Values estimated by a neural network.

ML-r²SCAN+rVV10 run on TiN(001) deposited on TaSi2(0001) (remark: this method failed a lab check) finished: work of adhesion (at most twice the metal's surface energy) = 2.4 J/m²
ML-r²SCAN run on Sc2Ge5 [Pmmn, #59] finished: elastic constant (C11) = 179 GPa
ML-r²SCAN run on InTiPt2 [R-3m, #166] finished: bulk over shear modulus = 4.6
ML-r²SCAN run on MgAu2(SO4)4 [Fdd2, #43] finished: electron Frohlich coupling = 8